# ML estimates for materials that may not exist

crystal  space group  system  method  E_vac − E_VBM [eV]
Rb2K2ZrPo4  P23  (110) surface, from the bulk band edges  ML-DFT-r2SCAN  4.22
LiTaO3  Cmcm  (130) surface, from the bulk band edges  ML-DFT-HSE06  7.45
Sr2HfO4 (strontium hafnium oxide)  Pnma  (001)-oriented surface, from the bulk band edges  ML-DFT-r2SCAN  5.29
LaAsO3  P21/m  (11-1) surface, from the bulk band edges  ML-DFT-r2SCAN  5.67